Estimated by a model fitted to DFT

When tantalum digermanide (10-10) [P6222] covered by palladium(100) [Fm-3m] is calculated with ML-predicted r2SCAN+rVV10, the work of separation is 4.1 J/m^2.
We ran ML-predicted r2SCAN+rVV10 on RbErO2(0001) [R-3m] covered by thallium(0001) [P63/mmc] (remark: this method failed a lab check: work of separation) and found that its work of separation is 0.3 J/m^2.